Estimates, from a fitted model

# ML-estimated θ_D [kelvin]; ML-estimated bulk modulus K [GPa]; ML-estimated melting point [kelvins]; ML-estimated enthalpy of formation ΔH_f [eV/atom]
In5Mg8 = 228 41.8 720 -0.13
La7Au3 = 147 43.4 1200 -0.55
ZnTeO4 = 474 162 1300 -1.38
PtTiBa (P-6m2) = 177 57 1500 -0.66
TeIr2 = 216 105 1700 0.08
GaPtFe = 248 164 1300 -0.43
Lu2Ni14P = 371 172 1700 -0.36
CaLa1.25Bi0.75Ti3O10 = 482 147 1800 -3.24
SnMgAs2 = 265 54 1100 -0.37
SrSi2Ir2 (P4/nmm) = 323 116 2100 -0.87
CoFe3Li5Te2O14 = 544 137 1300 -1.80
Sr2TeO = 210 51 1900 -2.50
Co3MgN = 461 172 1400 -0.23
LaSi2Sb2 (P4/nmm) = 277 68 1300 -0.52
Ru8H7NO2 = 439 177 1100 -0.20
Co0.2Fe0.8Sn = 302 92 1200 -0.06
CdMn = 241 67 1200 -0.01
CuRh2Se3.63Te0.37 = 194 94 1200 -0.44
MnCd4S5 = 214 59 1500 -0.81
GaGe = 291 59 510 -0.01
ZrRb2P2 = 189 23.8 1200 -0.83
Bi2Ba = 142 36.5 1100 -0.76
CoNdO2 = 353 125 1900 -2.52
Al2Ni = 491 122 1500 -0.47